Machine-learning estimates, not calculations

compound & symmetry & system & functional & result \\
\hline
4H-silicon carbide & - & complex formed by a Ti atom occupying a C lattice site and the Cl interstitial & ML-estimated HSE & binding energy for neutral pair from neutral constituents (isolated defects minus complex) 1.6 eV \\
gallium nitride (GaN) & - & complex formed by an As atom occupying a Ga lattice site and a F atom occupying a N lattice site & ML-HSE & binding energy for (As$_\text{Ga}$-F$_\text{N}$) (q = +4) formed from As$_\text{Ga}$ (q = +2) + F$_\text{N}$ (q = +2) (isolated defects minus complex) -2.19 eV \\
HfO2 & Pca21 & As on O's site next to interstitial Fe & ML-estimated HSE & binding energy for (As$_\text{O}$-Fe$_\text{i}$) (q = 0) formed from As$_\text{O}$ (q = -1) + Fe$_\text{i}$ (q = +1) (isolated defects minus complex) 0.74 eV \\
theta-aluminum oxide & - & complex formed by a S atom occupying an O lattice site and the Na interstitial & ML-predicted HSE & binding energy for neutral pair from neutral constituents (isolated defects minus complex) 0.29 eV \\
silicon (Si) & - & complex formed by a substitutional As impurity and the Na interstitial & ML-HSE & binding energy for E$_{F}$ at midgap (isolated defects minus complex) -0.46 eV \\